At the ML-DFT-r2SCAN level, a dilute Mg solute in fcc palladium shows a dissolution energy from the elemental solute of -2.21 eV. At the ML-DFT-r2SCAN level, a dilute Ba solute in Cu (copper) (space group Fm3̄m) shows a dissolution energy from the elemental solute of 4.31 eV. According to ML-DFT-r2SCAN, a dilute Ge solute in Ga (space group I41/amd) has a dissolution energy from the elemental solute of 0.54 eV.